Machine-learning estimates, not calculations

Formula & Symmetry & System & Functional & Remark & Result \\
\hline
w-AlN & - & Cr_{i}–N_{i} pair & ML-predicted HSE06 hybrid DFT & shallow levels aren't counted & ε(2+/+) − Ev 1.37 eV \\
beta-CSi & - & Al_{C}–O_{C} pair & ML-estimated HSE06 hybrid DFT & - & Eb for Al_{C}^{-} + O_{C}^{2+} -> (Al_{C}–O_{C})^{+} (positive = bound) 1.49 eV \\
ordered crystalline GaInO4Zn & - & W_{i} diffusion, doubly positive & surrogate HSE06 hybrid DFT & - & migration barrier 1.26 eV \\
cubic diamond (C) & - & Sn_{C}–Ni_{i} pair & estimated HSE06 hybrid DFT & - & Eb for neutral defects (positive = bound) 0.55 eV \\
alpha-Ge & - & Te_{Ge}–Cl_{i} pair & ML-predicted HSE06 hybrid DFT & - & Eb for Te_{Ge}^{2+} + Cl_{i}^{+} -> (Te_{Ge}–Cl_{i})^{3+} (positive = bound) -0.48 eV \\
HfZrO4 & Pc & Re on Hf's site next to Sc on Zr's site, an ordered alloy & estimated HSE06 hybrid DFT & shallow levels aren't counted & ε(2−/3−) − Ev 4.97 eV \\
bixbyite In2O3 & Ia-3 & Nb_{In}–Cl_{i} pair & ML-HSE06 hybrid DFT & - & Eb for Fermi level at the host's own trapped hole's level (positive = bound) -0.54 eV \\
zinc-blende AlAs & - & Sb_{i} diffusion, singly negative & estimated HSE06 hybrid DFT & - & migration barrier 0.91 eV \\
hafnon (HfO4Si) & - & Ba_{Si}–O_{Hf} pair & ML-HSE06 hybrid DFT & - & Eb for Ba_{Si}^{0} + O_{Hf}^{0} -> (Ba_{Si}–O_{Hf})^{0} (positive = bound) 3.17 eV \\
zinc-blende GaSb & - & V_{Ga}–Ni_{i} pair & ML-HSE06 hybrid DFT & shallow levels aren't counted & ε(−/2−) − Ev 0.36 eV \\
beta-Ga2O3 & - & K_{Ga}–Si_{O} pair & surrogate HSE06 hybrid DFT & shallow levels aren't counted & ε(−/2−) − Ev 3.65 eV \\
rutile O2Sn & - & Lu_{Sn}–V_{O} pair & surrogate HSE06 hybrid DFT & - & Eb for Lu_{Sn}^{-} + V_{O}^{2+} -> (Lu_{Sn}–V_{O})^{+} (positive = bound) 1.18 eV \\